ML-r2SCAN+rVV10 gives BeTaSe4 (P2/m, monoclinic) an enthalpy of formation of -0.70 eV atom⁻¹.
ML-r2SCAN gives Ba2Ag2CuMnF14 (C2/c, monoclinic) an enthalpy of formation of -2.67 eV atom⁻¹.
ML-r2SCAN+U predicts that Am2TaVO6 (Pmc21, orthorhombic) has an enthalpy of formation of -3.09 eV atom⁻¹.
ML-r2SCAN predicts that BaZnAg2Pt5 (P1, triclinic) has an enthalpy of formation of -0.42 eV atom⁻¹.